{"compound": "Rb2C2O4", "space_group": "Pbam", "system": "(111) surface, from the bulk band edges", "method": "ML-DFT (r2SCAN)", "ionization energy [eV]": 5.33}
{"compound": "VIrGe(331) surface", "space_group": "F4̄3m, no. 216", "system": "from the bulk band edges", "method": "ML-r2SCAN+rVV10", "ionization energy [eV]": 4.73}
{"compound": "Sr₃Cu₂Ti₂O₅S₂(001) surface", "space_group": "I4/mmm, no. 139", "system": "from the bulk band edges", "method": "ML-DFT (r2SCAN)", "ionization energy [eV]": 4.22}
{"compound": "LiLaMo₂O₈(130) surface", "space_group": "I4̄, no. 82", "system": "from the bulk band edges", "method": "ML-hybrid DFT (HSE06)", "ionization energy [eV]": 8.65}
{"compound": "CoSe", "space_group": "F-43m", "system": "(311) surface, from the bulk band edges", "method": "ML-r2SCAN+rVV10", "ionization energy [eV]": 5.82}
{"compound": "BaNiS₂(001) surface", "space_group": "Cmcm, no. 63", "system": "from the bulk band edges", "method": "ML-r2SCAN+rVV10", "ionization energy [eV]": 4.10}
{"compound": "YBi₇V₂₄O₇₂(101̄) surface", "space_group": "C2, no. 5", "system": "from the bulk band edges", "method": "ML-hybrid DFT (HSE06)", "ionization energy [eV]": 8.80}
{"compound": "Zr2(PO4)2(SO4)", "space_group": "Cc", "system": "(11-1) surface, from the bulk band edges", "method": "ML-DFT (r2SCAN)", "ionization energy [eV]": 9.00}
{"compound": "Cs2(CN2)3", "space_group": "C2/m", "system": "(20-1) surface, from the bulk band edges", "method": "ML-DFT (r2SCAN)", "ionization energy [eV]": 5.33}
{"compound": "CuNb₂O₆(010) surface", "space_group": "I222, no. 23", "system": "from the bulk band edges", "method": "ML-hybrid DFT (HSE06)", "ionization energy [eV]": 8.39}
{"compound": "B₁₀H₁₂CuN₄O₄(010) surface", "space_group": "P2₁/c, no. 14", "system": "from the bulk band edges", "method": "ML-hybrid DFT (HSE06)", "ionization energy [eV]": 6.74}
{"compound": "K₃NdV₂O₈(001) surface", "space_group": "P2₁/m, no. 11", "system": "from the bulk band edges", "method": "ML-DFT (r2SCAN)", "remark": "4f levels left out", "ionization energy [eV]": 6.47}
{"compound": "Na₂ZnS₂(011) surface", "space_group": "Ibam, no. 72", "system": "from the bulk band edges", "method": "ML-hybrid DFT (HSE06)", "ionization energy [eV]": 5.64}
{"compound": "CsCoCl₃(101̄0) surface", "space_group": "P6₃/mmc, no. 194", "system": "from the bulk band edges", "method": "ML-hybrid DFT (HSE06)", "ionization energy [eV]": 6.54}
{"compound": "Cs2ReO3F3", "space_group": "Pnma", "system": "(101) surface, from the bulk band edges", "method": "ML-r2SCAN+rVV10", "ionization energy [eV]": 6.54}
{"compound": "Mg₃W₂H₁₈(112̄6) surface", "space_group": "R3̄c, no. 167", "system": "from the bulk band edges", "method": "ML-DFT (r2SCAN)", "ionization energy [eV]": 6.90}
{"compound": "C₁₆H₁₃ClO₂(11̄0) surface", "space_group": "P1, no. 1", "system": "from the bulk band edges", "method": "ML-DFT (r2SCAN)", "ionization energy [eV]": 5.44}
{"compound": "AlNbO₄(001) surface", "space_group": "C2/m, no. 12", "system": "from the bulk band edges", "method": "ML-DFT (r2SCAN)", "ionization energy [eV]": 7.49}
{"compound": "Zn₈Te₇S(100) surface", "space_group": "F4̄3m, no. 216", "system": "from the bulk band edges", "method": "ML-DFT (r2SCAN)", "ionization energy [eV]": 5.15}
{"compound": "MoB₂O₆(001) surface", "space_group": "P1̄, no. 2", "system": "from the bulk band edges", "method": "ML-hybrid DFT (HSE06)", "ionization energy [eV]": 9.16}
{"compound": "SrCO₃(100) surface", "space_group": "Pnma, no. 62", "system": "from the bulk band edges", "method": "ML-DFT (r2SCAN)", "ionization energy [eV]": 6.35}
{"compound": "Hg₂Zn₂TeS₃(201) surface", "space_group": "C2, no. 5", "system": "from the bulk band edges", "method": "ML-r2SCAN+rVV10", "ionization energy [eV]": 5.75}
{"compound": "BiAlTeO6", "space_group": "P312", "system": "(0001) surface, from the bulk band edges", "method": "ML-hybrid DFT (HSE06)", "ionization energy [eV]": 5.72}
{"compound": "Na2Er2B2SeO10", "space_group": "P21/c", "system": "(10-1) surface, from the bulk band edges", "method": "ML-DFT (r2SCAN)", "remark": "4f levels left out", "ionization energy [eV]": 6.53}
{"compound": "NH₄GaSiO₄(100) surface", "space_group": "Pna2₁, no. 33", "system": "from the bulk band edges", "method": "ML-hybrid DFT (HSE06)", "ionization energy [eV]": 8.06}
{"compound": "Li3La2NiBiAs2", "space_group": "F-43m", "system": "(110) surface, from the bulk band edges", "method": "ML-DFT (r2SCAN)", "ionization energy [eV]": 3.21}
{"compound": "Ca4TiS6", "space_group": "R-3c", "system": "(10-10) surface, from the bulk band edges", "method": "ML-hybrid DFT (HSE06)", "ionization energy [eV]": 4.54}
{"compound": "Mg₂Hg₂Te₃Se(130) surface", "space_group": "Cmcm, no. 63", "system": "from the bulk band edges", "method": "ML-hybrid DFT (HSE06)", "ionization energy [eV]": 5.81}
{"compound": "CaMg₂Ti₂O₇(001) surface", "space_group": "P2₁, no. 4", "system": "from the bulk band edges", "method": "ML-DFT (r2SCAN)", "ionization energy [eV]": 5.74}
{"compound": "SiS₂(001) surface", "space_group": "I4₁/acd, no. 142", "system": "from the bulk band edges", "method": "ML-r2SCAN+rVV10", "ionization energy [eV]": 6.86}
{"compound": "PbHf₄(PO₄)₆(0001) surface", "space_group": "R3̄, no. 148", "system": "from the bulk band edges", "method": "ML-DFT (r2SCAN)", "ionization energy [eV]": 7.91}
{"compound": "FeCr₂S₄(001) surface", "space_group": "C2/m, no. 12", "system": "from the bulk band edges", "method": "ML-DFT (r2SCAN)", "ionization energy [eV]": 5.39}